About these data: all values are estimated by a machine-learned model of the named method and are neither calculated nor measured. Some random noise has been added.

The surrogate r2SCAN meta-GGA number for the bulk-to-interface segregation energy of phosphorus occupying one Si site placed at the SiN0.52O1.22-on-SiGe(100) interface (remark: an idealized interface; a learned potential made the glass) is about -0.2 eV.
For the segregation energy (negative when the best interface site is more stable than a site inside the semiconductor) of Nb3Pt (relaxed from COD 1538015) on Si(100) with substitutional antimony on the Si site at the interface (remark: an idealized interface), surrogate r2SCAN meta-GGA yields -0.90 eV.
Next is substitutional antimony located at the Si(110)/IrO2 boundary (remark: an idealized interface), where surrogate r2SCAN meta-GGA puts the interfacial segregation energy (energy at the preferred interface site, taking the semiconductor interior as zero) at about -1.0 eV.
In the surrogate r2SCAN meta-GGA description of the O_i defect at the interface of Si(111) with an overlayer of YB2 (relaxed from COD 1510853) (remark: an idealized interface), the segregation energy (minimum dopant energy over interface sites minus its energy within the semiconductor) is -2.14 eV.
The surrogate r2SCAN meta-GGA data give the interface segregation energy (lowest-energy interface site minus semiconductor bulk site) for interstitial carbon sitting between the Pt3Si (cementite type) film and the SiGe(110) surface (remark: an idealized interface) as about -1.0 eV.
Within the surrogate r2SCAN meta-GGA approximation, the segregation energy (negative when the best interface site is more stable than a site inside the semiconductor) for a single hafnium interstitial where Hf2Au meets Si(110) (remark: an idealized interface) takes the value -2.74 eV.
The interfacial dopant segregation energy that surrogate r2SCAN meta-GGA assigns to an extra molybdenum atom between lattice sites placed at the Pd-on-Si(111) interface (remark: an idealized interface) is -1.4 eV.
At the surrogate r2SCAN meta-GGA level, the segregation energy (energy change on moving the dopant from inside the semiconductor to its most stable interface site) for the Sb (arsenic type)/Si(110) interface with substitutional carbon (remark: an idealized interface) is -0.19 eV.
Using surrogate r2SCAN meta-GGA, we find that the segregation energy for the nitrogen-on-Si substitution where Mo3Ge meets Si(110) (remark: an idealized interface) is about -1.65 eV.
Applied to a single gallium atom replacing Ge at the interface of Hf5Ge3 on Ge(111) (remark: an idealized interface), surrogate r2SCAN meta-GGA gives the segregation energy (minimum dopant energy over interface sites minus its energy within the semiconductor) as -0.7 eV.
For reference, the surrogate r2SCAN meta-GGA dopant segregation energy (positive if the dopant prefers the semiconductor interior to every interface site) for a substitutional aluminum atom at the Rh3Se8/Si(100) interface (remark: an idealized interface) is -1.92 eV.
For an interstitial gold atom at the interface that Si(100) forms with Ca (fcc) (remark: an idealized interface), the surrogate r2SCAN meta-GGA minimum segregation energy (interface minus semiconductor interior, at the most favourable site) is -4.0 eV.
The surrogate r2SCAN meta-GGA functional places the energy of segregation (dopant at the optimal interface site minus dopant in the semiconductor) for indium on a host lattice site at the interface between TiPt3 and Si(111) (remark: an idealized interface) at -0.6 eV.
